# Output of a DFT surrogate for real and hypothetical materials (not simulated directly)

ML-r²SCAN predicts that Be3Pb on top of amorphous Al2O3 (remark: a learned potential made the glass) has a work of adhesion Wad for rigid separation of 1.65 J/m². ML-r²SCAN gives crystalline Zr3AlC4 on top of amorphous SiO2 (remark: a learned potential made the glass) a work of adhesion Wad for rigid separation of 2.22 J/m². ML-r²SCAN predicts that Ni3Cu on amorphous SiO2 (remark: a learned potential made the glass) has a work of adhesion Wad for rigid separation of 0.72 J/m². ML-r²SCAN predicts that Co3Rh on amorphous Al2O3 (remark: a learned potential made the glass) has a work of adhesion Wad for rigid separation of 1.60 J/m². ML-r²SCAN gives Pb3Sn on top of amorphous ZrO2, interfacial oxygen 4.5 nm⁻² (remark: a learned potential made the glass) a work of adhesion Wad for rigid separation of 2.61 J/m². ML-r²SCAN predicts that Y3Ti on amorphous HfSiO4 (remark: a learned potential made the glass) has a work of adhesion Wad for rigid separation of 3.38 J/m². ML-r²SCAN predicts that crystalline Zr3Ti on top of amorphous HfO2, interfacial oxygen 4.5 nm⁻² (remark: a learned potential made the glass) has a work of adhesion Wad for rigid separation of 3.61 J/m². ML-r²SCAN gives largely disordered Be3Ru on amorphous Al2O3 (remark: a learned potential made the glass) a work of adhesion Wad for rigid separation of 3.19 J/m².